ML estimates for possibly hypothetical materials (not calculations).

compound  theory  remark  predicted gap without tail states [eV]
a-As$_{39}$Al$_{16}$S$_{15}$Te$_{30}$  ML-r²SCAN+D3  a learned potential made the glass  1.3